Rough figures, taken from calculations and perturbed at random

- cubic MgO (Fm-3m, #225), V_{Mg}-mediated Zn_{Mg} diffusion, rock-salt, -2 charge state: approximate DFT (r2SCAN) (remark: 1 of the search's elastic bands or relaxations gave no result, which could hide a lower path) migration barrier (in all three dimensions) 2.05 eV
- AlN (P63mc), S migration by the interstitial mechanism, wurtzite, charge -2: approximate DFT (r2SCAN) (remark: r2SCAN's barrier changed by +0.35 eV from the smaller supercell to the larger, so it may not be converged in the cell's size) migration barrier (within the (0 0 1) plane) 1.3 eV
- cubic In2O3 (Ia-3, #206), B diffusing interstitially, bixbyite, +3 charge state: approximate hybrid DFT (HSE06) migration barrier (in all three dimensions) 1.76 eV
- BN (F-43m), Hf migration by the vacancy mechanism, zinc-blende, on B's site, paired with a vacancy of B, charge -2: approximate hybrid DFT (HSE06) migration barrier (in all three dimensions) 5.63 eV
- hexagonal Se2W (P6_3/mmc, #194), Cr diffusing interstitially, bulk 2H, +1 charge state, unpaired electrons: 5: approximate DFT (r2SCAN) migration barrier (within the (0 0 1) plane) 0.45 eV
- cubic O3Sc2 (Ia-3, #206), K diffusing interstitially, bixbyite, +1 charge state: approximate DFT (r2SCAN) migration barrier (in all three dimensions) 2.13 eV
- orthorhombic Si2Ti (Fddd, #70), V_{Ti}-mediated Ge_{Ti} diffusion, C54: approximate DFT (r2SCAN) migration barrier (along [1 0 -1]) 3.41 eV
- ZnTe (F-43m), Ca migration by the interstitial mechanism, zinc-blende, charge +2: approximate DFT (r2SCAN) migration barrier (in all three dimensions) 1.06 eV
- cubic Cu2O (Pn-3m, #224), Ge diffusing interstitially, cuprite, +2 charge state: approximate hybrid DFT (HSE06) migration barrier (in all three dimensions) 0.72 eV
- BAs (F-43m), Pt migration by the interstitial mechanism, zinc-blende, charge 0: approximate DFT (r2SCAN) migration barrier (in all three dimensions) 1.26 eV
- cubic Cu (Fm-3m, #225), V_{Cu}-mediated Mn_{Cu} diffusion, fcc: approximate DFT (r2SCAN) migration barrier (in all three dimensions) 0.9 eV
- Al2O3 (C2/m), Be migration by the interstitial mechanism, θ-phase, charge +2: approximate hybrid DFT (HSE06) migration barrier (along [0 1 0]) 0.96 eV